Calculated results with some random noise added

We ran approximate HSE06 on the Hf_Y substitutional defect immediately neighbouring substitutional Hf on the Y site in bixbyite Y2O3 (remark: at or just beyond a band edge in HSE06) and found that its -1/-2 ionization level above the VBM is 5.83 eV.
When Ge at an Al site beside Ge substituting for Al in wurtzite AlN is calculated with approximate HSE06 (remark: the host may rearrange around Ge_Al–Ge_Al(-2)), the 0/-2 level relative to the VBM is 5.31 eV.
When the Sn_Si-O_i pair in α-quartz SiO2 is calculated with approximate HSE06 (remark: the host may rearrange around Sn_Si–O_i(-1)), the ε(0/-1) above the valence band maximum is 3.94 eV.
When a complex of a vacancy left by a missing Si atom and an extra H atom between lattice sites at nearest-neighbour separation in orthorhombic Si2N2O is calculated with approximate HSE06 (remark: the host may rearrange around v_Si–H_i(+1); the host may rearrange around v_Si–H_i(-1)), the transition level above valence band (+1/-1) is 2.05 eV.
When the C_Si-O_i complex in beta-Si3N4 (P63/m) is calculated with approximate HSE06 (remark: C_Si–O_i(-4) can rearrange into a lower defect; some electrons of C_Si–O_i(-4) may be the host's own; C_Si–O_i(-4) may not be converged; C_Si–O_i can rearrange into a lower defect), the thermodynamic charge transition level (-2/-4) from the valence band is 5.62 eV.
When a vacancy left by a missing B atom adjacent to N substituting for B in h-BN (P63/mmc) is calculated with approximate HSE06 (remark: the host may rearrange around N_B–v_B(-3); N_B–v_B(-3) may not be converged), the transition level above valence band (-2/-3) is 4.29 eV.
When Si on Al's site next to interstitial H in theta-Al2O3 is calculated with approximate HSE06, the ε(+2/0) − E_V is 3.51 eV.
We ran approximate HSE06 on the Ca_Zr-Ca_Zr complex in monoclinic ZrO2 (remark: the host may rearrange around Ca_Zr–Ca_Zr(+1); a lower state of Ca_Zr–Ca_Zr(+1) may be missing; the host may rearrange around Ca_Zr–Ca_Zr(0)) and found that its E(+1/0) − E_VBM is 0.39 eV.
When the C_O-H_i pair in baddeleyite-type HfO2 is calculated with approximate HSE06, the transition level above valence band (-1/-3) is 5.02 eV.